These calculated values have been blurred a little, so none is exact

Task: estimate the approximate HSE06 result for substitutional Re on the W site next to substitutional Cl on the S site in bulk 2H-WS2 (remark: the donor level of Re_W is probably too deep).
Answer: pair binding energy for a Fermi level at mid-gap 0.15 eV